Estimates from a network trained on simulations for materials that may not exist

Task: estimate the ML-DFT-r2SCAN result for La4CdSi3O13 [P63].
Answer: vibrational free energy F_vib at T = 100 K 70.6 meV/atom

Task: estimate the ML-DFT-r2SCAN result for La₂RhPd [P-1].
Answer: lowest bulk plasmon energy 10.7 eV

Task: estimate the ML-DFT-r2SCAN result for Ba3Ni3Bi4 [Pm].
Answer: daylight transmittance of a 10 nm film 40.6 %

Task: estimate the ML-DFT-r2SCAN result for Ba₂MgCuZn₂ [Ibam].
Answer: saturation magnetization 0.021 T